Estimated by a model fitted to DFT

Task: estimate the surrogate r²SCAN+rVV10 result for a fcc Rh(110)/cubic BP(100) stack (remark: this method failed a lab check: work of separation).
Answer: work of separation 5.04 J m⁻²

Q: What does surrogate r²SCAN+rVV10 give for a fcc Pt(100)/tetragonal Nb₅Si₃(110) stack?
A: The work of separation is 5.7 J m⁻².

Q: What does surrogate r²SCAN+rVV10 give for a rhombohedral Y₂C(0001)/tetragonal CuAlS₂(110) stack (remark: this method failed a lab check: work of separation)?
A: The work of separation is 1.89 J m⁻².

Task: estimate the surrogate r²SCAN+rVV10 result for I-42d CuGaSe2(110) on Fm-3m CaF2(110).
Answer: work of separation 0.66 J m⁻²

Task: estimate the surrogate r²SCAN+rVV10 result for Ni(001) on an YPO₄(100) (zircon type) substrate (remark: this method failed a lab check: a work of adhesion's change between two substrates).
Answer: work of separation 1 J m⁻²

Q: What does surrogate r²SCAN+rVV10 give for a cubic ScB₁₂(100)/cubic K₂O(111) stack (remark: this method failed a lab check: work of separation)?
A: The work of separation is 0.75 J m⁻².

Q: What does surrogate r²SCAN+rVV10 give for C2/m AlNbO4(001) on R3m MoS2(0001)?
A: The work of separation is 0.37 J m⁻².

Q: What does surrogate r²SCAN+rVV10 give for a hexagonal Co(101̄0)/fcc Ag(100) stack?
A: The work of separation is 2.49 J m⁻².

Q: What does surrogate r²SCAN+rVV10 give for a tetragonal Hf₅Te₄(100)/half-Heusler NdPdBi(110) stack (remark: this method failed a lab check: work of separation)?
A: The work of separation is 1.03 J m⁻².

Q: What does surrogate r²SCAN+rVV10 give for a η′-Cu₆Sn₅(110)/tetragonal ZrAl₃(001) stack?
A: The work of separation is 2.36 J m⁻².

Task: estimate the surrogate r²SCAN+rVV10 result for a cubic TiC(100)/post-perovskite CaPtO₃(011) stack (remark: this method failed a lab check: work of separation).
Answer: work of separation 2.65 J m⁻²

Task: estimate the surrogate r²SCAN+rVV10 result for an orthorhombic TiGe₂(111)/fcc Au(100) stack.
Answer: work of separation 2.01 J m⁻²

Task: estimate the surrogate r²SCAN+rVV10 result for an orthorhombic Na₂PtO₂(010)/cubic InSb(100) stack.
Answer: work of separation 0.79 J m⁻²

Task: estimate the surrogate r²SCAN+rVV10 result for a hexagonal BaAg₅(0001)/rhombohedral Pt₃Te₄(0001) stack.
Answer: work of separation 1.09 J m⁻²

Task: estimate the surrogate r²SCAN+rVV10 result for C2/c SrAl4O7(100) on P-3m1 SrMg2N2(10-11).
Answer: work of separation 0.87 J m⁻²

Q: What does surrogate r²SCAN+rVV10 give for a tetragonal Pd₄S(100)/body-centered tetragonal In(110) stack?
A: The work of separation is 3 J m⁻².

Q: What does surrogate r²SCAN+rVV10 give for a rock-salt NdTe(100)/bcc W(100) stack?
A: The work of separation is 2.68 J m⁻².

Task: estimate the surrogate r²SCAN+rVV10 result for Fm-3m ThP(100) on P42/mnm IrO2(110).
Answer: work of separation 3.46 J m⁻²

Q: What does surrogate r²SCAN+rVV10 give for a L12 HfIr₃(100)/D03 LaMg₃(110) stack?
A: The work of separation is 4 J m⁻².

Q: What does surrogate r²SCAN+rVV10 give for a cubic YZn(100)/cubic Si(110) stack (remark: this method failed a lab check: work of separation)?
A: The work of separation is 3.22 J m⁻².

Q: What does surrogate r²SCAN+rVV10 give for a hexagonal Y₅Ge₃(0001)/trigonal La₂O₂Se(0001) stack (remark: this method failed a lab check: work of separation)?
A: The work of separation is 1.5 J m⁻².

Task: estimate the surrogate r²SCAN+rVV10 result for a 4H SiC(101̄0)/antifluorite K₂S(111) stack.
Answer: work of separation 0.75 J m⁻²

Task: estimate the surrogate r²SCAN+rVV10 result for a tetragonal Sn(110)/orthorhombic BaCu₂Se₂(001) stack (remark: this method failed a lab check: work of separation).
Answer: work of separation 1.25 J m⁻²

Task: estimate the surrogate r²SCAN+rVV10 result for a fcc Co(111)/orthorhombic Ca₃VN₃(001) stack (remark: this method failed a lab check: work of separation).
Answer: work of separation 1.92 J m⁻²

Task: estimate the surrogate r²SCAN+rVV10 result for a monoclinic TaSe₃(101̄)/rhombohedral Bi₂Se₃(0001) stack (remark: this method failed a lab check: work of separation).
Answer: work of separation 0.21 J m⁻²

Q: What does surrogate r²SCAN+rVV10 give for a cubic V₃Sn(100)/rhombohedral MgCN₂(011̄2) stack (remark: this method failed a lab check: work of separation)?
A: The work of separation is 1.21 J m⁻².

Q: What does surrogate r²SCAN+rVV10 give for a C40 NbGe₂(0001)/rhombohedral Ba₃As₂O₈(0001) stack (remark: this method failed a lab check: work of separation)?
A: The work of separation is 0.58 J m⁻².

Task: estimate the surrogate r²SCAN+rVV10 result for a rhombohedral RbDyO₂(101̄4)/tetragonal PrOCl(001) stack.
Answer: work of separation 0.35 J m⁻²

Task: estimate the surrogate r²SCAN+rVV10 result for Pm-3m SrTl(111) on Pm-3m Pd3Sn(111).
Answer: work of separation 2.23 J m⁻²

Task: estimate the surrogate r²SCAN+rVV10 result for Fm-3m CoSi2(111) on Pnnm Zr2Se(010).
Answer: work of separation 3.39 J m⁻²

Task: estimate the surrogate r²SCAN+rVV10 result for Pm-3m ZrRu(110) on P4/mmm CoPt(101).
Answer: work of separation 4.55 J m⁻²

Q: What does surrogate r²SCAN+rVV10 give for Fm-3m Co2MnSi(111) on Fm-3m Co2MnGa(111)?
A: The work of separation is 6.06 J m⁻².